Estimates for ideal, clean interfaces

At the surrogate r2SCAN+rVV10 level, a D03 LaMg₃(100)/hexagonal Hf(0001) junction shows a work per unit area to separate the interface into two free surfaces of 2.3 J/m^2.
At the surrogate r2SCAN+rVV10 level, Pm-3m Cu3Au(110) on Fd-3m YNi2(100) shows a work per unit area to separate the interface into two free surfaces of 3.4 J/m^2.